Surrogate-model predictions

Compound, Symmetry, System, Method, Hopping barrier for long-range diffusion [eV]
YOF, R-3m, "mobile interstitial Mn in the +3 charge state, rhombohedral", estimated r2SCAN, 1.98